Estimates, from a fitted model

Table. ML-estimated atomic volume [Å³].
RbMnCl3 | 26.5
ZnGaF6 | 11.93
Sn$_{0.25}$Pb$_{0.75}$BrCl | 28.0
Be$_{2}$La$_{2}$O$_{7}$Si | 11.79
AlCeNi$_{2}$PdYb | 17.98
I$_{3}$NbSe | 33.8
H4Pb3C6S6O8 (C2/c) | 14.95
B$_{3}$CsS$_{5}$ | 22.8
ClLa$_{6}$N$_{3}$O$_{4}$ | 18.58
Ca$_{5}$Pb$_{4}$ | 31.0
ErSi2Pt2 | 16.75
Br$_{9}$Cs$_{3}$In$_{2}$ | 36.1
Ag$_{3}$O$_{4}$Sb | 14.04
OTe$_{3}$Y$_{5}$ (#193) | 24.7
Cu$_{2}$PS$_{3}$ | 18.06
Cu$_{4}$O$_{9}$Ta$_{2}$ (#165) | 11.53
BaGd$_{2}$Se$_{4}$ (#62) | 28.8
C$_{6}$F$_{2}$O$_{12}$Sb$_{3}$Zn$_{3}$ | 15.12
Br$_{2}$MgNdO$_{13}$V | 15.22
NiS$_{6}$Ta$_{3}$ | 17.23
AsFH$_{6}$KNO$_{4}$ | 10.90
BaSc4B2O10 | 11.81
PH$_{9}$C$_{4}$NClO$_{3}$ | 9.90
GdCl2.94Br0.06 | 24.3